ML-r²SCAN+rVV10 gives a film of MgSc₂S₄(100) (Fd3̄m) on K₂Pt(110) (Fm3̄m) (remark: this method failed a lab check) an ideal work of separation of 1.03 J/m^2.